BaSr2Nb2O8 [R-3m, rhombohedral]
functional: ML-r2SCANh
electronic contribution to the dielectric constant: 3.40

TaP3O10 [P4/n, tetragonal]
functional: ML-r2SCAN meta-GGA
electronic contribution to the dielectric constant: 3.05

PbCl2·2H2O [Pbcn, orthorhombic]
functional: ML-r2SCAN and r2SCAN+rVV10
electronic contribution to the dielectric constant: 3.33

KRbO [P3m1, trigonal]
functional: ML-HSE06 hybrid DFT
electronic contribution to the dielectric constant: 2.90

RbF [Cmcm, orthorhombic]
functional: ML-HSE06 hybrid DFT
electronic contribution to the dielectric constant: 2.05

MgCr2O4 [I41/amd, tetragonal]
functional: ML-r2SCAN+U and HSE06
electronic contribution to the dielectric constant: 3.99

Zn3W2O9 [P21/m, monoclinic]
functional: ML-r2SCAN meta-GGA
electronic part of the relative permittivity at the r²SCAN level: 3.30

Mo3W2Cl10O10 [P3, trigonal]
functional: ML-HSE06 hybrid DFT
electronic contribution to the dielectric constant: 3.30

Sr3Lu2O6 [I4/mmm, tetragonal]
functional: ML-r2SCANh
electronic contribution to the dielectric constant: 3.50

SeMoO6 [R3m, rhombohedral]
functional: ML-HSE06 hybrid DFT
electronic contribution to the dielectric constant: 4.42

Mg2AlCr3S8 [R-3m]
functional: ML-r2SCAN meta-GGA
electronic part of the relative permittivity at the r²SCAN level: 6.58

CsZn4(BO3)3 [P2/c]
functional: ML-r2SCAN meta-GGA
electronic part of the relative permittivity at the r²SCAN level: 2.88